Calculated results with some random noise added

compound	space group	system	theory	remark	result
alpha-quartz silicon dioxide	-	Al–Al defect pair (Al(Si)–Al(Si))	approximate hybrid DFT (HSE06)	-	binding energy (positive if they attract) (Al_Si(0) + Al_Si(0) → Al_Si–Al_Si(0)) 0.65 eV
wurtzite gallium(III) nitride	P63mc	Sc–As defect pair (Sc(Ga)–As(N))	approximate hybrid DFT (HSE06)	-	binding energy (positive if they attract) (As_N(0) + Sc_Ga(0) → As_N–Sc_Ga(0)) -0.59 eV
monoclinic hafnium dioxide	P21/c	N–H defect pair (N(i)–H(i))	approximate hybrid DFT (HSE06)	H_i–N_i can rearrange into a lower defect; N_i can rearrange into a lower defect	binding energy (positive if they attract) (between neutral defects) 3.4 eV
monoclinic zirconium oxide	P21/c	F–Nb defect pair (F(i)–Nb(Zr))	approximate hybrid DFT (HSE06)	Nb_Zr–F_i(+2) can rearrange into a lower defect; Nb_Zr–F_i(+2) is lower with its parts further apart; Nb_Zr–F_i can rearrange into a lower defect; the host may rearrange around Nb_Zr–F_i(+2); F_i(+1) can rearrange into a lower defect; F_i can rearrange into a lower defect	binding energy (positive if they attract) (Fermi level at the host's own trapped hole's level) -0.14 eV